Approximate values from a learned model (not simulated directly).

TiNiC (P-62m) / ML-r²SCAN / C13: 172 GPa
Cs2Zr(PO4)2 (P-3, no. 147) / ML-r²SCAN / in-plane electron effective mass m*ab: 1.78 mₑ
Si6AgPtAu2 (P4/nmm, no. 129) / ML-r²SCAN / imaginary part of the dielectric constant due to interband transitions at 2 eV: 19.2
Mg2CrAs3O8 (R-3, no. 148) / ML-r²SCAN+U shifted to the HSE06 gap / Abbe number: 29.0